Estimates from a network trained on simulations for materials that may not exist:

silver copper aluminum telluride (AgCuAl2Te4) (I-4, No. 82), Ga_Cu, defect formation energy minimized over growth conditions
functional: ML-r2SCAN+rVV10 with HSE06 band edges
remark: further charges may be stable
defect formation energy with E_F halfway between the VBM and CBM: 1.66 eV

melt-quenched amorphous AlHfLaGeOx (Al:Hf:La:Ge = 72:16:7:5)
functional: ML-r2SCAN with HSE06's shift
remark: a learned potential made the glass; this method failed a lab check
predicted Tauc-plot optical bandgap: 5.87 eV

Sr3CaCoO6 (R-3c)
functional: ML-r2SCAN+U
predicted energy band gap: 1.66 eV

Sr0.5Ba0.5HfO3/Y0.5Bi0.5Sc0.25Lu0.75O3 heterostructure, (001) orientation, at the in-plane lattice constant of KTaO3
functional: an ML model of a dielectric-dependent hybrid + spin-orbit coupling
remark: this method failed a lab check
valence band discontinuity ΔE_v (positive if higher in the first layer): -1.59 eV

barium bismuth oxide (BaBi2O4) (C2/m, No. 12), Te_Bi
functional: ML-hybrid DFT (HSE06)
remark: further charges may be stable
charge-state transition level (1+/0) referenced to the VBM: 3.18 eV

tantalum platinum germanide (Ta8PtGe2) (Immm, No. 71)
functional: ML-DFT (r2SCAN)
predicted energy band gap: 0.00 eV

In3Hf in contact with a-SiO2
functional: ML-DFT (r2SCAN)
remark: a learned potential made the glass
rigid work of separation: 0.14 J/m²

CdSe0.6875S0.3125/InAs heterostructure, (001) orientation, at the in-plane lattice constant of GaAs
functional: ML-HSE06 + spin-orbit coupling
remark: this method failed a lab check
valence band discontinuity ΔE_v (positive if higher in the first layer): -1.05 eV